Rough figures, taken from calculations and perturbed at random.

Density functional theory with approximate HSE06 puts the metastable transition level above valence band (0/-1) for a nearest-neighbor Ca$_{Zr}$–Nb$_{Zr}$ pair in monoclinic zirconium dioxide (P2$_{1}$/c) at 0.77 eV.
Q: What is the approximate r2SCAN metastable transition level above valence band (0/-1) for a nearest-neighbor B$_{Ga}$–O$_{As}$ pair in zinc-blende gallium(III) arsenide? A: -0.24 eV.
Density functional theory with approximate HSE06 puts the metastable transition level above valence band (+5/+4) for a nearest-neighbor Li$_{Zn}$–S$_{O}$ pair in B4 zinc(II) oxide (remark: Li_Zn–S_O(+5) can rearrange into a lower defect; Li_Zn–S_O(+5) may not be converged) at about 0.1 eV.
With exchange and correlation described by approximate HSE06, the metastable transition level above valence band (+1/0) for a nearest-neighbor Cu$_{Ga}$–Ga$_{As}$ pair in zinc-blende gallium(III) arsenide (remark: Cu_Ga–Ga_As can rearrange into a lower defect) is about 0.22 eV.
Our approximate HSE06 estimate of the metastable transition level above valence band (+1/0) for a nearest-neighbor Au$_{Si}$–Si$_{i}$ pair in diamond cubic silicon (Fd$\bar{3}$m) (remark: Au_Si–Si_i(+1) has rearranged away from the named sites; Au_Si–Si_i(0) has rearranged away from the named sites) is 0.57 eV.
The metastable transition level above valence band (+1/0) that approximate HSE06 assigns to a nearest-neighbor Hf$_{Si}$–H$_{i}$ pair in α-quartz silicon dioxide is 5.3 eV.
For a nearest-neighbor C$_{O}$–Ge$_{Zr}$ pair in monoclinic zirconium dioxide, we find the approximate HSE06 metastable transition level above valence band (+5/+4) to be 1.2 eV.
Going by approximate r2SCAN, the metastable transition level above valence band (+1/0) for a nearest-neighbor Ti$_{Al}$–H$_{i}$ pair in w-aluminum nitride should be about 1.4 eV.
Entry for a nearest-neighbor Vac$_{O}$–Vac$_{O}$ pair in tetragonal stannous oxide: approximate HSE06 metastable transition level above valence band (+1/0) = about 0.65 eV.
The short answer is that the approximate r2SCAN metastable transition level above valence band (+3/+2) for a nearest-neighbor Vac$_{O}$–Vac$_{O}$ pair in wurtzite zinc(II) oxide (P6$_{3}$mc) is -0.77 eV.
